Surrogate-model predictions

iron(100)/actinium(100) interface by ML-r2SCAN+rVV10 → work of separation 2.55 J/m²
niobium(110)/bismuth orthosilicate (110) interface by ML-r2SCAN+rVV10 (remark: this method failed a lab check: work of separation) → work of separation 2.72 J/m²
copper dialuminide (110)/beryllium oxide (11-20) interface by ML-r2SCAN+rVV10 (remark: this method failed a lab check: work of separation) → work of separation 0.65 J/m²
Fd-3m MgCu2(111) on R-3m Sb2Te3(0001) by ML-r2SCAN+rVV10 (remark: this method failed a lab check: work of separation) → work of separation 1.13 J/m²